Source of all values: a machine-learned model estimating the named method's output, not calculations or measurements. Some random noise has been added.

Checked the ML-estimated r2SCAN segregation energy per dopant atom for Ta at an interstitial site sitting between the NiSi2 film and the Si(110) surface (remark: an idealized interface) and got -2.39 eV.
Question: For an extra Fe atom between lattice sites and N substituting for O in adjacent positions in the TiO2 (P42/mnm) lattice, what is the binding energy (energy released when two neutral defects form a neutral pair) in ML-estimated HSE06? Answer: about 2.8 eV.
In the case of the ScRu/Si(001) heterointerface hosting a single Mo interstitial (remark: an idealized interface), the interface segregation energy from ML-estimated r2SCAN is -1.8 eV.
System: the Au interstitial sitting between the Ta (bcc) film and the Ge(111) surface (remark: an idealized interface); functional: ML-estimated r2SCAN; interface segregation energy (referenced to the dopant inside the semiconductor, negative if the best interface site attracts it): -1.8 eV.
If you need the defect-defect binding energy for the nearest-neighbour pair of the Al_i defect and Bi substituting for P in InP (remark: all defects neutral), ML-estimated HSE06 gives 0.3 eV.
The ML-estimated r2SCAN prediction for the segregation energy (final minus initial energy as the dopant leaves the semiconductor interior for the best interface site) of interstitial Ag sitting between the ErS film and the Si(111) surface (remark: an idealized interface) is -3.3 eV.
This section concerns the Au(111)/Nb-ended NbB2(0001) (aluminium diboride structure) interface after the addition of Si at 6.0 atoms per nm² (remark: not checked against measurements), whose separation energy per unit area (after relaxation, impurity kept on the side that minimizes the energy) in ML-estimated r2SCAN is about 2.4 J/m2.
For the interface between Re(0001) and WO3(010) (monoclinic tungsten trioxide structure) containing H at 0.18 monolayer coverage (remark: this method failed a lab check: a work of adhesion's change between two substrates), we find the ML-estimated r2SCAN+rVV10 impurity-modified work of separation to be 1.1 J/m².
The entry for one Si atom in place of a host Ge atom at the boundary between Ge(111) and a film of HfC (remark: an idealized interface) records the ML-estimated r2SCAN interfacial dopant segregation energy as -0.1 eV.
The ML-estimated r2SCAN+rVV10 functional places the work of separation (relaxed, with the impurity staying on whichever surface gives the lower energy) for NbN(001) (rock salt structure) coated with Au(111), with N at a dose of 8.4e14 cm^-2 at the boundary (remark: this method has passed no lab check, and failed one on pairs that react) at about 1.0 J/m².
The predicted relaxed adhesion energy (work per area to split the interface, minimized over which surface keeps the impurity) for Cr(110) on Si2N2O(110) (sinoite structure) with 0.21 ML of F trapped beneath the film (remark: this method failed its lab check), using ML-estimated r2SCAN+rVV10, is 2.0 J/m².
Method: ML-estimated r2SCAN+rVV10; property: work of separation (relaxed separated slabs minus the joined interface, per unit area, with the impurity on its preferred side); structure: W(110) on B-type pentoxide-type Nb2O5(111) with 9.9 C atoms per square nanometre where the two meet (remark: this method failed a lab check: a work of adhesion's change between two substrates); value: 0.9 J/m2.
For the C_i defect at the interface of Pt on Ge(110) (remark: an idealized interface), we find the ML-estimated r2SCAN best-site segregation energy to be about -2.13 eV.
ML-estimated r2SCAN+rVV10 predicts the interfacial work of separation (both surfaces relaxed, impurity retained by the one that binds it more strongly) for Cr(110) on ZrO2(111) (baddeleyite structure) with O at 0.75 monolayer coverage where the two meet (remark: this method failed a lab check: a work of adhesion's change between two substrates) to be 0.9 J/m2.
[ML-estimated HSE06] The defect-defect binding energy for SiGe (F-43m) containing the Li_Si substitutional defect and Au at a site normally held by Ge as nearest neighbours (remark: all defects neutral) is about 1.21 eV.
ML-estimated HSE06 predicts the pair binding strength (energy by which the neutral pair lies below its separate neutral constituents) for a pair of adjacent defects in zinc-blende CdTe comprising P on the Te sublattice and one Mo atom in an interstitial position to be 1.7 eV.
ML-estimated r2SCAN+rVV10 | the Pb(111)/scheelite-type HfGeO4(112) boundary decorated with 3.9 atoms of Cl per square nanometre (remark: this method failed a lab check: a work of adhesion's change between two substrates) | separation energy per unit area (after relaxation, impurity kept on the side that minimizes the energy) | 1.3 J/m2
Note on Pt on the Si sublattice paired with Pd at an interstitial site at nearest-neighbour distance in silicon: binding energy (cost of moving the two defects far apart, all species neutral) with ML-estimated HSE06 is 1.53 eV.
